Provenance: each value below was estimated by a machine-learned model emulating the named method, and none was calculated or measured. Some random noise has been added.

ML-HSE06 predicts the binding energy (energy released when two neutral defects form a neutral pair) for the nearest-neighbour pair of Ti on the Si sublattice and a single Fe interstitial in β-Si3N4 to be about 1.5 eV.
ML-HSE06 predicts the defect-pair binding energy (all species neutral, positive for attraction) for a single H interstitial with the Mn_i defect as its nearest neighbour in bulk hexagonal BN to be about 2.2 eV.
When one C atom in an interstitial position next to the Ta_i defect in zinc-blende CdTe is treated with ML-HSE06, the pair dissociation energy (energy needed to split the neutral pair into isolated neutral defects) is 3.93 eV.
If ML-HSE06 is used for the 1NN complex of one Hf atom adsorbed on the sheet with an extra Ru atom on the monolayer in monolayer WSe2 (remark: all defects neutral), the resulting pairwise binding energy is about 2.2 eV.
Using ML-HSE06, we find that the neutral-pair binding energy for the centre in wurtzite BeO resulting from the capture of the H_i defect by the O monovacancy is 4.1 eV.
ML-HSE06 neutral-state binding energy for the H_O substitutional defect as a nearest neighbour of substitutional vanadium on the Si site in zircon, ZrSiO4: 2.5 eV.
Going by ML-HSE06, the neutral complex binding energy for a vacant Se site and the In_W substitutional defect side by side in monolayer WSe2 should be 1.49 eV.
Density functional theory with ML-HSE06 puts the association energy (energy released on pairing, with all species neutral) for the nearest-neighbour configuration of As on the O sublattice and As occupying one O site in α-Al2O3 at about 2.32 eV.
Note on the Sb-on-O substitution paired with the H-on-O substitution at nearest-neighbour distance in CeO2: defect-pair binding energy (all species neutral, positive for attraction) with ML-HSE06 is about 0.1 eV.
The ML-HSE06 data give the defect binding energy (pair and separate parts all uncharged, positive means bound) for the W_i defect and an extra Mn atom between lattice sites on neighbouring sites in zinc-blende BAs as 1.3 eV.
In this work, the binding energy (energy released when two neutral defects form a neutral pair) for Zn occupying one W site in the first coordination shell of one F atom in place of a host S atom in bulk 2H-WS2 at the ML-HSE06 level is 2.1 eV.
For a system consisting of interstitial Cu and As occupying one B site in adjacent positions in the bulk hexagonal BN lattice, the ML-HSE06 neutral binding energy (referenced to the two isolated neutral defects, positive if pairing is favoured) is 2.25 eV.
If ML-HSE06 is used for substitutional O on the N site immediately neighbouring the C_N substitutional defect in bulk hexagonal BN, the resulting binding energy (energy released when two neutral defects form a neutral pair) is 4.1 eV.
ML-HSE06 puts the neutral-state binding energy for Ga on the Sn sublattice directly beside one H atom in an interstitial position in SnO (P4/nmm) at about 2.28 eV.
